# A fitted model's guesses

amorphous (La2O3)0.333(BaO)0.667 by ML-r2SCAN meta-GGA (remark: a learned potential made the glass) → static dielectric constant 20.4
Cd2Nb4Mg3O15 in No. 143, temperature: 300 by ML-r2SCAN meta-GGA → mean lattice thermal conductivity with one isotope of each element at 300 K by the Boltzmann equation in r2SCAN 3.01 W/(m K)